Predictions of a model fitted to DFT for materials that may not exist:

ordered Ga₀.₅Al₀.₅P (space group P4̄m2), point defect Ni_P, under the most favorable growth conditions for the defect by ML-r2SCAN with HSE06 band edges (remark: further charges may be stable) → defect formation energy at mid-gap 2.43 eV
AcCoIrO₆ (space group P312) by ML-r2SCAN+U → compression modulus 143 GPa
NaCuS₂ (space group Pnnm), (1 0 0) facet by ML-r2SCAN meta-GGA → ionization energy 5.57 eV
InGaAs₂ with an a-Sn₀.₆Hf₀.₄O₂ overlayer by ML-r2SCAN with hybrid band edges (remark: a learned potential made the glass; this method failed a lab check) → conduction band discontinuity (Sn₀.₆Hf₀.₄O₂ relative to InGaAs₂) 0.67 eV
4H-SiC with an a-Hf₀.₅Sc₀.₅O₁.₅N₀.₁₇ overlayer by ML-r2SCAN with hybrid band edges (remark: a learned potential made the glass; this method failed a lab check) → conduction band discontinuity (Hf₀.₅Sc₀.₅O₁.₅N₀.₁₇ relative to 4H-SiC) 0.49 eV
Ca₃Zn₂V₃O₁₂ (space group P1̄) by ML-r2SCAN+U → E_form -2.69 eV per atom
junction between Al₀.₁₂₅Ga₀.₈₇₅Sb and Al₀.₇₅Ga₀.₂₅Sb, (001) orientation, at the in-plane lattice constant of InAs by ML-HSE06 + SOC (remark: this method failed a lab check) → ΔE_v (Al₀.₁₂₅Ga₀.₈₇₅Sb relative to Al₀.₇₅Ga₀.₂₅Sb) 0.27 eV
glassy Hf₀.₇₆Si₀.₁₃B₀.₁₁O₁.₉₄ by ML-r2SCAN+rVV10 (remark: a learned potential made the glass) → gravimetric density 7.87 g/cm3